Ag₂GeHgO₄ (I4̄) was studied in ML-DFT (r2SCAN), where its mean lattice thermal conductivity with one isotope of each element at 300 K by the Boltzmann equation in r2SCAN equals 0.49 W/(m K). BaC₂NiO₆ (R3̄m) was studied in ML-hybrid DFT (HSE06), where its predicted band gap equals 4.87 eV. the AlAs₁₋ₓPₓ (x = 0.5)/Al₀.₂₅Ga₀.₇₅As₀.₆₂₅P₀.₃₇₅ interface (substrate: Hg₀.₃₇₅Mg₀.₆₂₅S(110)) was studied in ML-HSE06 with spin–orbit coupling (remark: this method failed a lab check), where its hole barrier from the first layer into the second equals -0.49 eV. Within an ML model of a learned potential, Ta₀.₄₉Si₀.₃₉La₀.₁₂O₂.₁₈₅ glass is found to have a density of 5.20 g/cm³. the Al₀.₇₅Ga₀.₂₅As₀.₂₅Sb₀.₇₅/InP interface (substrate: InAs(001)) was studied in ML-HSE06 with spin–orbit coupling (remark: this method failed a lab check), where its hole barrier from the first layer into the second equals 0.47 eV. Hg0.6875Cd0.3125Te/CdSe0.3125Te0.6875 on CdTe(001) was studied in ML-HSE06 with spin–orbit coupling (remark: this method failed a lab check), where its hole barrier from the first layer into the second equals 0.40 eV. As₂S₃ (Pnma) (carriers: electrons) was studied in ML-HSE06 with spin-orbit coupling where it matters, over all directions, where its mean electron mass equals 0.45 electron masses. Al₃Au₉Cu₁₈Pt₈Sb₂ (P6₃mc) was studied in ML-DFT (r2SCAN), where its plasma frequency equals 3.71 eV. Pd₄Zn₂Zr₃ (C2/m) was studied in ML-DFT (r2SCAN), where its shear modulus equals 37.0 GPa. Within ML-DFT (r2SCAN), palladium containing dissolved antimony at 800 kelvin is found to have a free energy of segregation to grain boundaries of -0.34 eV. Within an ML model of a dielectric-dependent hybrid with spin–orbit coupling, PbGeO3/BiAlO3 on BaTi0.5Ge0.5O3(001) (remark: this method failed a lab check) is found to have an electron barrier from the first layer into the second of 1.65 eV. Ga₂AsP(001) with a ZrPd₃ overlayer was studied in ML-DFT (r2SCAN), where its interface energy equals 1.03 J/m². the BaZrₓSn₁₋ₓO₃ (x = 0.75)/PbSnO₃ interface (substrate: CaZr₀.₅Ge₀.₅O₃(001)) was studied in an ML model of a dielectric-dependent hybrid with spin–orbit coupling (remark: this method failed a lab check), where its electron barrier from the first layer into the second equals -1.60 eV. Within ML-r2SCAN+rVV10, Pnma LaRhO₃(100) covered by Pm3̄m PbTiO₃(110) (remark: this method failed a lab check) is found to have a work of separation of 3.07 J/m². TaTb₃Te₂ (Immm) was studied in ML-DFT (r2SCAN) (remark: 4f levels left out), where its predicted band gap equals 0.00 eV. a Co₂GaZn₈(511̄) slab (C2/m) was studied in ML-DFT (r2SCAN), where its surface energy equals 1.03 J/m². NbO₄₈Si₂₃ (P1) was studied in ML-DFT (r2SCAN), where its predicted band gap equals 1.12 eV. Within ML-r2SCAN+rVV10, Sr(001) on a HfN(001) substrate (remark: this method failed a lab check) is found to have a work of separation of 1.03 J/m². amorphous SiO₂/HfO₂ with a mixed-oxide dipole layer (75% Ag, 25% Lu) was studied in ML-DFT (r2SCAN) (remark: a learned potential made the glass; this method failed a lab check; the HfO2 is largely crystalline), where its threshold shift equals -0.870 V. Within ML-r2SCAN+rVV10, La as a dilute alloying solute in Sb (R3̄m) is found to have a heat of solution from its element of -1.26 eV. a BiFr₃O₄(110) slab (P1̄) (from the bulk band edges) was studied in ML-hybrid DFT (HSE06), where its ionization potential equals 4.37 eV. the AlAs₁₋ₓSbₓ (x = 0.375)/InAs interface (substrate: GaSb(001)) was studied in ML-HSE06 with spin–orbit coupling (remark: this method failed a lab check), where its electron barrier from the first layer into the second equals -0.98 eV. Within ML-DFT (r2SCAN), CuLaSb₂ (P4/nmm) is found to have a resistivity at 300 K of 30.0 μΩ cm. Within ML-DFT (r2SCAN), a neutral vacant H site in BH₈N (Pma2) (H-rich) is found to have a defect formation energy of 1.57 eV. Ti₀.₇₃Sr₀.₂₇O₁.₇₃ glass was studied in ML-DFT (r2SCAN) (remark: a learned potential made the glass), where its static dielectric constant equals 22.9. amorphous Si35Ge14Ni35Se16 was studied in ML-r2SCAN with HSE06's shift (remark: a learned potential made the glass; this method failed a lab check), where its predicted Tauc gap equals 1.86 eV. Within ML-DFT (r2SCAN), B₁₂H₁₆InKSr (R3m) is found to have a static permittivity of 6.24. W₀.₄Ta₀.₁₉B₀.₄₁ glass was studied in ML-DFT (r2SCAN) (remark: a learned potential made the glass), where its formation energy equals -0.09 eV/atom. O migration by the vacancy mechanism in MgGa2O4 (Fd-3m) (charge: -2, path: the easiest) was studied in ML-r2SCAN on a learned potential's paths, where its migration barrier equals 1.01 eV. Si₀.₈₂Ge₀.₁₈O₂ glass was studied in ML-DFT (r2SCAN) (remark: a learned potential made the glass), where its static dielectric constant equals 4.07. YZr3Mn4Fe16 (P-43m) was studied in ML-DFT (r2SCAN), where its plasma frequency equals 2.62 eV. Within an ML model of a dielectric-dependent hybrid with spin–orbit coupling, the SrHfO₃/SrZrₓHf₁₋ₓO₃ (x = 0.5) interface (substrate: SrSnO₃(001)) (remark: this method failed a lab check) is found to have a hole barrier from the first layer into the second of 0.04 eV.